# ML estimates for known or invented materials

[ML-r2SCAN+rVV10 with HSE06 band edges] Zr2Ni(110) [I4/mcm]/InSe(0001) [P-6m2] interface (remark: this method failed a lab check): φBn = 0.74 eV
[ML-r2SCAN+rVV10] PtSb(10-10) [P6_3/mmc]/Sc2O3(100) [Ia-3] interface (remark: this method failed a lab check): ideal work of separation = 0.93 J m⁻²